1L-phosphorene contacted by RhTe2; ML-r²SCAN+rVV10 with HSE06 band edges (remark: this method failed a lab check); electron barrier height: 1.08 eV
(10-14)-oriented PdCuAsO surface (R-3m, No. 166); ML-r2SCAN; work function φ: 4.97 eV
uranic oxide (P31c, No. 159); ML-HSE06; ε(0): 19.3
AlN (10-10) (P63mc)/SrNiF6 (11-20) (R-3m) interface; ML-r²SCAN+rVV10 with HSE06 band edges; valence-band edge of AlN above that of SrNiF6: 2.15 eV
BaSrLi4Se4 (P212121, No. 19); ML-r2SCAN; hole mass: 1.05 m_0
Zr3Ga2/SiGe (100) metal-semiconductor junction; ML-r2SCAN; γ_int: -0.11 J/m2
W3In2 (R-3m), (20-25) surface; ML-r2SCAN; work function φ: 4.28 eV
amorphous Hf46Co45Sc9 oxide; ML-r2SCAN (remark: a learned potential made the glass); zero-frequency dielectric constant: 17.8
C15H14BrNO4 (P1); ML-HSE06; predicted bandgap energy: 3.86 eV
amorphous SiO2/HfO2 stack with an oxide layer whose cations are 75% barium and 25% tellurium; ML-r2SCAN (remark: a learned potential made the glass; this method failed a lab check; the HfO2 is largely crystalline); threshold voltage shift: -1.191 V
Rb3AuTe (Pnma), (121) surface; ML-r2SCAN; ionization potential (IP): 3.27 eV
AgPdTe (P4/nmm); ML-r2SCAN; predicted bandgap energy: 0.00 eV